Estimates, from a fitted model

For each compound: ML-estimated band gap [electron volts]; ML-estimated shear modulus [GPa]
Sr2TiWO6 = 0.58, 82
tetragonal NaAl2AgS4 (space group I-42m) = 3.3, 17.2
Tb2ZnO4 = 4.2, 57
Ba5As4SeS10 = 2.0, 16.8
K0.25Rb0.75Bi3S5 = 1.1, 16.7
Sb5S7Br = 1.6, 15.3
Ba3P3SO10 = 4.9, 26.4
Sr3Si0.74Ge0.26O = 0.78, 32.6
Fe0.99Hg0.01S = 0.9, 33.4
SrNaB5O9 = 4.9, 28.1
cubic Ru0.9Ge0.1S1.92 (space group Pa-3) = 1.3, 111
Pb0.73Hg0.27I2 = 2.3, 6.9
CrSe3 = 0.51, 24.4
Rb3La0.99Eu0.01P2O8 = 7.1, 26.0
Cs2Cd3Se4 = 2.7, 11.1
Zn0.95Ga0.09P0.05Se0.91 = 2.3, 28.3
KSmS4Ge = 3.1, 14.9
Cs4Si(AsSe3)4 = 1.7, 6.8
NiSb0.01Bi0.99AsO5 = 3.0, 40.5
Lu3Sc2S7 = 2.3, 37.5
In2KTlSe4 = 1.8, 13.1
SbP = 0.8, 28.2
Zn0.04Hg0.96Te = 0.13, 14.7
RbP2B3S10 = 3.5, 10.7